Machine-learning estimates, not calculations

ML-r²SCAN+rVV10 gives NdGa2(0001) [P6/mmm]/ZrRu(110) [Pm-3m] a work of separation of 3.22 J m⁻².
ML-r²SCAN+rVV10 gives P4132 Nb3Al2C(100) on P4/nmm BaHBr(001) (remark: this method failed a lab check: work of separation) a work of separation of 0.59 J m⁻².
ML-r²SCAN+rVV10 gives Cmce Ga(100) on P-3m1 CaMg2As2(0001) (remark: this method failed a lab check: work of separation) a work of separation of 1.01 J m⁻².
ML-r²SCAN+rVV10 predicts that Co2Al9(001) [P2_1/c]/V8N(100) [P4_2/mnm] has a work of separation of 4.5 J m⁻².
ML-r²SCAN+rVV10 predicts that LaGa2(10-11) [P6/mmm]/tungsten carbide (10-10) [P-6m2] has a work of separation of 2.82 J m⁻².
ML-r²SCAN+rVV10 predicts that Fm-3m DyH2(111) on P-6c2 BaTiSi3O9(0001) (remark: this method failed a lab check: work of separation) has a work of separation of 1.84 J m⁻².
ML-r²SCAN+rVV10 gives LuIr2(110) [Fd-3m]/rhodium silicide (110) [P2_13] a work of separation of 4.23 J m⁻².
ML-r²SCAN+rVV10 predicts that protactinium(110) [I4/mmm]/nickel germanide (101) [Pnma] has a work of separation of 3.61 J m⁻².
ML-r²SCAN+rVV10 predicts that hafnium oxide (100) (polar orthorhombic hafnia type) with a nickel(001) overlayer (remark: this method failed a lab check: a work of adhesion's change between two substrates) has a work of separation of 1.79 J m⁻².
ML-r²SCAN+rVV10 predicts that SmRh(111) [Pm-3m]/ScAlN2(010) [Pmc2_1] [wurtzite (10-10)] (remark: this method failed a lab check: work of separation) has a work of separation of 2.46 J m⁻².
ML-r²SCAN+rVV10 gives Hf3AlN(010) [Cmcm]/CoPt(100) [P4/mmm] a work of separation of 4.85 J m⁻².
ML-r²SCAN+rVV10 gives platinum(100) [Fm-3m]/iron rhodium (100) [Pm-3m] a work of separation of 5.4 J m⁻².
ML-r²SCAN+rVV10 gives molybdenum disilicide (001) [I4/mmm]/zinc selenide (110) [F-43m] (remark: this method failed a lab check: work of separation) a work of separation of 0.86 J m⁻².
ML-r²SCAN+rVV10 gives silver aluminum sulfide (101) [I-42d]/lanthanum indate (001) [Pnma] a work of separation of 1.72 J m⁻².
ML-r²SCAN+rVV10 predicts that P4/mmm TiAl(110) on Pa-3 MgTe2(110) (remark: this method failed a lab check: work of separation) has a work of separation of 1.84 J m⁻².
ML-r²SCAN+rVV10 predicts that FeNi(001) [P4/mmm]/hafnium silicate (101) [I4_1/amd] (remark: this method failed a lab check: work of separation) has a work of separation of 1.62 J m⁻².
ML-r²SCAN+rVV10 gives zirconium ditelluride (0001) [P-3m1]/tungsten(111) [Im-3m] a work of separation of 1.79 J m⁻².
ML-r²SCAN+rVV10 gives Sr4P2O(001) [I4/mmm]/SrZnF4(001) [I4_1/a] a work of separation of 0.88 J m⁻².
ML-r²SCAN+rVV10 predicts that BaMoO3(100) [Pm-3m]/zinc aluminate (100) [Fd-3m] (remark: this method failed a lab check: work of separation) has a work of separation of 2.48 J m⁻².
ML-r²SCAN+rVV10 predicts that Ti5Al2C3(0001) [R-3m]/calcium fluoride (111) [Fm-3m] (remark: this method failed a lab check: work of separation) has a work of separation of 0.84 J m⁻².
ML-r²SCAN+rVV10 predicts that ditellurium pentoxide (001) [P2_1]/lithium peroxide (0001) [P6_3/mmc] has a work of separation of 0.81 J m⁻².
ML-r²SCAN+rVV10 gives V3S(101) [I-42m]/tantalum disulfide (0001) [P6_3/mmc] a work of separation of 2.16 J m⁻².
ML-r²SCAN+rVV10 gives Ce(111) on BaO-ended BaZrO3(001) (cubic perovskite structure) (remark: this method failed a lab check: a work of adhesion's change between two substrates) a work of separation of 1.19 J m⁻².
ML-r²SCAN+rVV10 gives P63/mmc Os(10-11) on P21212 Pd7Se4(010) a work of separation of 3.49 J m⁻².
ML-r²SCAN+rVV10 gives Nb4O5(100) [P4_2/nmc]/carbon(0001) [P6_3/mmc] a work of separation of 0.64 J m⁻².
ML-r²SCAN+rVV10 predicts that bismuth dioxide (111) [C2/c]/indium niobate (110) [P2/c] has a work of separation of 1.35 J m⁻².
ML-r²SCAN+rVV10 predicts that Cu15Si4(110) [I-43d]/trivanadium silicide (110) [Pm-3n] has a work of separation of 4.7 J m⁻².
ML-r²SCAN+rVV10 predicts that zinc thioaluminate (100) [Fd-3m]/cadmium metaarsenate (10-12) [P-31m] has a work of separation of 0.74 J m⁻².
ML-r²SCAN+rVV10 gives nickel nitride (10-11) [P6_322]/rhodium silicide (111) [P2_13] a work of separation of 4.11 J m⁻².
ML-r²SCAN+rVV10 gives aluminum(110) [Fm-3m]/CoGa(110) [Pm-3m] a work of separation of 3.23 J m⁻².
ML-r²SCAN+rVV10 predicts that thulium nitride (100) [Fm-3m]/iron diphosphide (010) [Pnnm] has a work of separation of 1.31 J m⁻².
ML-r²SCAN+rVV10 gives hafnium oxide (111) [Fm-3m]/RbLuSe2(11-20) [R-3m] a work of separation of 0.87 J m⁻².